Surrogate-model predictions

formula; space group; case; theory; remark; (2+/+) level relative to the valence band maximum [eV]
4H-SiC; P63mc; K on Si's site next to O on C's site; ML-predicted HSE06; shallow levels aren't counted; 0.08